| formula | theory | remark | electron barrier from the first layer into the second [eV] |
|---|---|---|---|
| Ga<sub>0.25</sub>Al<sub>0.75</sub>Sb/In<sub>0.6875</sub>Ga<sub>0.3125</sub>As<sub>0.125</sub>Sb<sub>0.875</sub> heterostructure, pseudomorphic on InAs(001) | ML-HSE06+SOC | this method failed a lab check | -0.76 |
| In0.6875Ga0.3125P/Zn0.5625Mg0.4375S0.1875Se0.8125 on Ge(110) | ML-HSE06+SOC | this method failed a lab check | 0.24 |